crystal, space group, system, functional, remark, result
Sr5Ga2Mg, "Fm-3m, #225", -, ML-r2SCAN, -, shear modulus 12.9 GPa
Fe5As, "P-62m, #189", -, ML-r2SCAN, -, resistivity at 300 K 32.7 μΩ cm
film of largely disordered Pt3La on a-Al2O3, -, -, ML-r2SCAN, a learned potential made the glass, unrelaxed work of separation 2.53 J/m²
tungsten aluminum boride (WAlB), "I41/amd, #141", (100) face, ML-r2SCAN, -, work function 4.35 eV
Rb2O(100)/PbZrO3(011) interface, -, -, ML-r²SCAN+rVV10, this method failed a lab check, work of separation 0.89 J/m²
"a-Al2O3-SrO (48.5 mol% SrO, balance Al2O3)", -, -, an ML model of a learned potential, -, density 3.43 g/cm³
K2AuP, Cmcm, Mg on K's site, ML-r²SCAN+rVV10 with HSE06 band edges, further charges may be stable, transition level above valence band (+1/0) 1.39 eV
cesium oxide (Cs2O), "R-3m, #166", -, ML-r²SCAN and r²SCAN+rVV10, -, electronic permittivity 3.89
KZrMnNiS4, "Cmcm, #63", -, ML-HSE06, -, estimated band gap 0.47 eV
Li2Cr2Te7, P-1, -, ML-HSE06, -, estimated band gap 0.04 eV
pentahydroborite (CaB2O(OH)6·2H2O), -, (10-1) face, an ML model of the study of adsorption in HSE06 (starting from r²SCAN's structures), -, adsorption energy of F by HSE06 1.49 eV
RhSc3Te2, "Cmcm, #63", -, ML-PBEsol, -, estimated band gap 0.00 eV
BaSn2, I41/amd, (101) surface, ML-r2SCAN, -, surface energy 0.47 J/m²
AlGaN2(0001)–Hf2Au interface, -, -, ML-r²SCAN with HSE06 band edges, this method failed a lab check, electron barrier 1.42 eV
HfAgAuIn (311) surface, "F-43m, #216", -, ML-RPBE, -, adsorption energy of CO by RPBE -1.36 eV
cesium magnesium bromide (CsMgBr3), "P63/mmc, #194", -, ML-r²SCAN+rVV10, -, hole mass 1.79 m_e
Y4SiN3 (10-12) surface, "P63/mmc, #194", -, ML-r2SCAN, -, work function 2.75 eV
nickel (Ni), "P63/mmc, #194", dilute solid solution of iridium, ML-r2SCAN, -, heat of solution from its element 0.10 eV
ordered NiGe0.5Si0.5, "P21/m, #11", "pair of Ge_Si and Si_Ge antisite defects, charge: 0", ML-r2SCAN, -, energy to exchange two nearby atoms 0.05 eV
Tl2SiS3, "P-1, #2", nitrogen substitutional on sulfur (N(S)), ML-r²SCAN+rVV10 with HSE06 band edges, further charges may be stable, transition level above valence band (0/-1) 0.51 eV
ordered Sr0.5Ca0.5CoAsO5, "P-6, #174", -, ML-r²SCAN+U, -, hole mass 7.7 m_e
Os5Co6Zn, "Immm, #71", -, ML-OFR2, -, formation energy 0.12 eV per atom
NbV27S48, P2/m, (111) surface, ML-r²SCAN+rVV10, -, surface energy 0.68 J/m²
Ni4Al3Si2, "R-3m, #166", -, ML-r2SCAN, -, bulk modulus 170 GPa
RbNa2Li3Se3, P4/nmm, at 300 K, ML-r2SCAN, -, isotopically pure lattice thermal conductivity 2.14 W/(m K)
amorphous Ni87B13, -, -, ML-r2SCAN, a learned potential made the glass; the modulus is about 15% above a fully relaxed glass's, Young's modulus 127 GPa
Ca2Pd8As, Amm2, -, ML-r2SCAN, -, plasma frequency 3.41 eV
ErCoAl, Amm2, -, ML-r2SCAN, -, shear modulus 54 GPa
YLu6Sc6In3, "P4/mmm, #123", -, ML-r2SCAN, -, plasma frequency 2.26 eV
N in Cu at 900 K, -, -, ML-r2SCAN, -, free energy of segregation to grain boundaries -0.56 eV
BaTiO3/PbTiO3 heterostructure on EuScO3(001), -, -, an ML model of a dielectric-dependent hybrid + spin-orbit coupling, this method failed a lab check, electron barrier from the first layer into the second 0.06 eV
CaLa2Zn9, "R-3m, #166", -, ML-r2SCAN, -, bulk modulus 66 GPa